Q: What does ML-r2SCAN+rVV10 with HSE06 band edges give for the Pd (111)–ilmenite-structured MgTiO₃ (101̄4) interface?
A: The n-type Schottky barrier is 1.75 eV.